Estimates for ideal, clean interfaces

P-31m CaSb$_{2}$O$_{6}$(10-12) on I-42d CaGeN$_{2}$(110) by estimated r2SCAN+rVV10 → interface separation energy 1.77 J/m²
Pm-3m KMgF3(110) on Cc Ga2Se3(010) by estimated r2SCAN+rVV10 → interface separation energy 0.65 J/m²
I4/mmm In(101) on Cmcm CsCuO(010) by estimated r2SCAN+rVV10 (remark: this method failed a lab check: work of separation) → interface separation energy 0.35 J/m²
Sc(0001) on K-ended KMgF3(001) (cubic perovskite structure) by estimated r2SCAN+rVV10 (remark: this method failed a lab check: a work of adhesion's change between two substrates) → work of interfacial separation per unit area 0.59 J/m²
Cmcm InPO$_{4}$(010) on R-3m RbHoSe$_{2}$(10-11) by estimated r2SCAN+rVV10 → interface separation energy 0.59 J/m²
P6422 TaSi2(10-11) on P4/mmm FeNi(001) by estimated r2SCAN+rVV10 → interface separation energy 4.29 J/m²
P2$_{1}$3 CoSi(110) on R-3m KSmS$_{2}$(10-14) by estimated r2SCAN+rVV10 (remark: this method failed a lab check: work of separation) → interface separation energy 0.81 J/m²
P4$_{1}$32 Nb$_{3}$Al$_{2}$C(100) on R-3m GeSb$_{2}$Te$_{4}$(0001) by estimated r2SCAN+rVV10 (remark: this method failed a lab check: work of separation) → interface separation energy 1.82 J/m²
Be(0001) on TiSi2(010) (C49 structure) by estimated r2SCAN+rVV10 (remark: this method has passed no lab check, and failed one on pairs that react) → work of interfacial separation per unit area 2.63 J/m²
P6/mmm TaB$_{2}$(10-11) on Pm-3m NbIr$_{3}$(100) by estimated r2SCAN+rVV10 → interface separation energy 4.56 J/m²
Fd-3m ZrW2(111) on Pm-3m KMgF3(100) by estimated r2SCAN+rVV10 (remark: this method failed a lab check: work of separation) → interface separation energy 1.03 J/m²
Cmcm Zr$_{3}$AlN(021) on Fm-3m ZrO$_{2}$(110) by estimated r2SCAN+rVV10 (remark: this method failed a lab check: work of separation) → interface separation energy 2.73 J/m²